The (0001) surface of SrYb2 in P6/mmm was studied in ML-r²SCAN+rVV10, where its work function equals 2.81 eV.

The (011) facet of SnPtSc2Ge2 in Ama2 was studied in ML-DFT-r2SCAN, where its work function equals 4.06 eV.

Within ML-DFT-r2SCAN, the (302) surface of ScPt2Ga in Cmcm is found to have a work function of 4.21 eV.

Within ML-DFT-r2SCAN, the (10-10) surface of Mn3Ni2Rh in P-3m1 is found to have a work function of 4.05 eV.

Within ML-DFT-r2SCAN, the (111) facet of Cd3Th in Pm-3m is found to have a work function of 3.63 eV.

Within ML-DFT-r2SCAN, the (11-20) facet of TaUB4 in P6/mmm is found to have a work function of 3.95 eV.

The (111) facet of OsMg3O6 in Ia-3 was studied in ML-DFT-r2SCAN, where its work function equals 5.32 eV.

The (103) surface of BaSrMgZn in P4mm was studied in ML-DFT-r2SCAN, where its work function equals 2.69 eV.